Approximate values from a learned model for possibly hypothetical materials (not first-principles results).

We ran ML-r2SCAN on La₆Mg₂ZnIr₃Pd₃ in C2/m, #12 and found that its B_0 is 70 GPa.